Estimates for ideal, clean interfaces

| Compound | Theory | Remark | Ideal work of separation (W_sep) [J/m2] |
|---|---|---|---|
| P-31m Ta2N(10-10) on Pm-3m K3OI(110) | surrogate r²SCAN+rVV10 | this method failed a lab check: work of separation | 1.04 |